Estimates, from a fitted model

ML-estimated elastic constant C33 [gigapascals]:
LiB6 = 304
AgIn3Se6Zn = 58
LiV6 = 199
Cu4PdO6 = 201
Mn0.9Sn3.1 = 99
Na9Si6N11 = 161
EuGe2 = 103
ScPd2Ge2 = 195
Dy0.94Lu0.06 = 76
La3Ru29Si4B10 = 395
MgI0.02Cl1.98 = 29.5
BaLa2CoCO7 = 144
TaInS4 = 79
Rb1.44Mn3.71Ti4.29O16 = 196
Al0.5Sc0.5N = 287
F6Na2Sn = 61
Hf0.89Ce0.11O2 = 285
Cr2Mo2As2P = 269